Estimates for ideal, clean interfaces

Formula, Functional, Remark, Work of separation [J/m²]
MnF2 (110) with a Pd4S (100) overlayer, ML-estimated r²SCAN+rVV10, this method failed a lab check: work of separation, 0.78
Pnnm NiSb2(010) on Fm-3m Rh(110), ML-estimated r²SCAN+rVV10, -, 3.25
NbAu2 (10-10) with a Pd3Sn (111) overlayer, ML-estimated r²SCAN+rVV10, -, 4.11
MgPd (100) with a TiO (20-1) overlayer, ML-estimated r²SCAN+rVV10, -, 2.68
Fe (110) with a Mo2GaC (0001) overlayer, ML-estimated r²SCAN+rVV10, -, 5.47
ZnSnF6 (11-20) with a Pd (100) overlayer, ML-estimated r²SCAN+rVV10, this method failed a lab check: work of separation, 0.71
Cr3Si (100) with a Ta4N5 (001) overlayer, ML-estimated r²SCAN+rVV10, -, 3.4
SnO2 (110) with a Na2S (111) overlayer, ML-estimated r²SCAN+rVV10, -, 0.64
Na (110) on top of MnP-type NiSi (011), ML-estimated r²SCAN+rVV10, "this method has passed no lab check, and failed one on pairs that react", 1.61
CoB (210) with a Pb (100) overlayer, ML-estimated r²SCAN+rVV10, -, 1.81
TaB2 (0001) with a ZrB12 (111) overlayer, ML-estimated r²SCAN+rVV10, -, 7.3
Fd-3m HfMo2(110) on P3221 SiO2(10-10), ML-estimated r²SCAN+rVV10, this method failed a lab check: work of separation, 3.5
ScRh3 (100) with an ErMg (111) overlayer, ML-estimated r²SCAN+rVV10, -, 4.2
Cmcm V2B3(010) on Pnnm FeSe2(101), ML-estimated r²SCAN+rVV10, this method failed a lab check: work of separation, 2.75
BaB2Se6 (001) with an AgBr (100) overlayer, ML-estimated r²SCAN+rVV10, -, 0.34
TiSb2 (110) with a LaS (100) overlayer, ML-estimated r²SCAN+rVV10, -, 1.47
P4/mmm NbRu(110) on Cmcm Nb2B3(111), ML-estimated r²SCAN+rVV10, -, 4.43
Sr2TiO4 (001) with a Fe4N (111) overlayer, ML-estimated r²SCAN+rVV10, this method failed a lab check: work of separation, 1.42
TiO2 (101) (P42/mnm) with a Rh (111) overlayer, ML-estimated r²SCAN+rVV10, this method failed a lab check: work of separation, 1.64
Cs2S3 (110) with a Mg3Sb2 (0001) overlayer, ML-estimated r²SCAN+rVV10, -, 0.52
Pm-3m PrMg(100) on P63/mmc PtSn(10-10), ML-estimated r²SCAN+rVV10, -, 2.65
Ta2Se (001) with a Ta3Al2C (100) overlayer, ML-estimated r²SCAN+rVV10, -, 1.36
Ba4As2O (110) with an Au (100) overlayer, ML-estimated r²SCAN+rVV10, this method failed a lab check: work of separation, 1.34
P6/mmm LaCu2(10-11) on Pm-3m SrHg(110), ML-estimated r²SCAN+rVV10, -, 1.52